Learned estimates of DFT results for possibly hypothetical materials (not calculations).

Crystal, Symmetry, System, Method, Remark, Result
BaHgS₂, "C2/m, No. 12", mercury-on-barium antisite, ML-r2SCAN with HSE06 band edges, further charges may be stable, E(1-/0) - E_VBM 2.33 eV
Ta₉Eu, "Cmmm, No. 65", -, ML-PBEsol, -, bulk resistivity at room temperature 45.5 μΩ-cm